GdMgGaS4 (Pnma)
functional: ML-r²SCAN
predicted Eg: 2.59 eV

Zn16CrW7O32 (C2)
functional: ML-r²SCAN
predicted Eg: 0.27 eV

Ti6Co5Ga (R3m)
functional: ML-revTPSS
predicted Eg: 0.00 eV

Zr3Ni3Rh2Se16 (C2/m)
functional: ML-r2SCAN+D4
predicted Eg: 0.00 eV

BaLa18Zn15Ni5Sb5 (Cmmm)
functional: ML-r²SCAN
predicted Eg: 0.00 eV

BaLa2Sn2Se (Pmmn)
functional: ML-r2SCAN+rVV10
predicted Eg: 0.00 eV

K3DyZr2BeNb2O13 (P-1)
functional: ML-r²SCAN
remark: 4f levels left out
predicted Eg: 3.63 eV

Cs2Zr(IO3)6 (R-3)
functional: ML-r²SCAN
predicted Eg: 3.91 eV

Ni2AgSn4Pd (Fm-3m)
functional: ML-r²SCAN
predicted Eg: 0.00 eV

Ru2InZn (P4mm)
functional: ML-r²SCAN
predicted Eg: 0.00 eV

ZnSn24O53 (C2/m)
functional: ML-r2SCAN+rVV10
predicted Eg: 0.76 eV

InAgRhF6 (Pna21)
functional: ML-r²SCAN
predicted Eg: 0.69 eV

LuTa11V3Ga6C9 (Cm)
functional: ML-r²SCAN
predicted Eg: 0.00 eV

Mn4RhCu3 (Pmmm)
functional: ML-r²SCAN
predicted Eg: 0.00 eV

BaPd2Sb2 (Fddd)
functional: ML-r²SCAN
predicted Eg: 0.00 eV

C6H3Cl2NTl (P21/c)
functional: ML-r2SCAN+rVV10
predicted Eg: 2.37 eV

Gd2CoNi6Ir3Pt6 (P-6m2)
functional: ML-r²SCAN
predicted Eg: 0.00 eV

Ti3Fe5Co4Si4 (Fm-3m)
functional: ML-r²SCAN
predicted Eg: 0.00 eV

GdPb2TaV8O28 (P21)
functional: ML-r²SCAN
predicted Eg: 2.15 eV

ZrMo2C3 (P63/mmc)
functional: ML-r²SCAN
predicted Eg: 0.00 eV

HfMg2 (P6/mmm)
functional: ML-r²SCAN
predicted Eg: 0.00 eV

Mg8Zr9Sc3Ti4C8 (P4/mmm)
functional: ML-r²SCAN
predicted Eg: 0.00 eV

Mo2Tc2O13 (C2)
functional: ML-r2SCAN+U+rVV10
predicted Eg: 2.62 eV

DyCu2Al (Im-3)
functional: ML-r²SCAN
remark: 4f levels left out
predicted Eg: 0.00 eV